| Compound | Space group | System | Functional | Remark | Result |
|---|---|---|---|---|---|
| RbSi | P-43n | neutral Rb vacancy, Rb-rich | ML-r²SCAN | - | defect formation energy 1.5 eV |
| MnGa₂Si₃ | Pmm2 | - | ML-r²SCAN, quasi-harmonic to first order | - | mean linear thermal expansion at 300 K by r2SCAN 10 10⁻⁶/K |
| Ti with Sr in solid solution (550 K) | - | - | ML-r²SCAN | - | free energy of segregation to grain boundaries -0.5 eV |
| CuBe₂InTe₄ (110) surface | I-42m | - | ML-r²SCAN+rVV10 | - | surface energy 0.5 J/m2 |
| non-crystalline Sn₂₃.₉Hf₇.₈Zn₂.₄O₆₅.₉ | - | - | ML-r²SCAN+rVV10 | a learned potential made the glass | density 7.2 g/cm³ |
| non-crystalline GaGeSbS (atomic ratio Ga:Ge:Sb:S = 9:5:32:54) | - | - | an ML model of a learned potential | - | density 4.1 g/cm³ |
| Mo₂As | Cmce | - | ML-r²SCAN | - | shear modulus 78 GPa |
| Sc2Fe3Co | Cmcm | (001) surface | ML-r²SCAN | - | surface energy 2.2 J/m2 |
| non-crystalline LaGeAs (atomic ratio La:Ge:As = 54:31:15) | - | - | ML-r²SCAN with HSE06's shift | a learned potential made the glass; this method failed a lab check | predicted Tauc gap 2.0 eV |
| TaPt₃/Ge(111) metal-semiconductor junction | - | - | ML-r²SCAN | - | interface energy 0.7 J/m² |
| orthorhombic Ag₂SeO₄(001)/tetragonal Si₃Ge(110) [diamond structure (100)] junction | - | - | ML-r²SCAN+rVV10 | this method failed a lab check | work of separation 2.7 J/m² |
| Ba₂Sn (001) surface | Pnma | - | ML-r²SCAN | - | ionization energy 2.1 eV |
| Ag5BF8 | I-4m2 | - | ML-r²SCAN | - | hole mass 6 m_e |
| Ca₂TaReO₆ | P2₁/c | - | ML-r²SCAN+U | without LO-TO splitting | top optical phonon 802 cm-1 |
| CaNb₂Fe₂Bi₂O₁₂ | I4₁md | - | ML-r²SCAN | - | bulk modulus 147 GPa |
| Li₄CaCo₂S₂ | P-3m1 | neutral sulfur-site vacancy, in the sulfur-rich limit | ML-r²SCAN | - | defect formation energy 4.8 eV |